Estimates from a network trained on simulations for real and hypothetical materials (not first-principles results):

Calculations on Na2O7PbS2 (P-1) with ML-r²SCAN yield a highest infrared intensity among the vibrational modes of 1624 km/mol.
With ML-r²SCAN, we obtain for Mn2O7V2 (P-1) a highest infrared intensity among the vibrational modes of 2126 km/mol.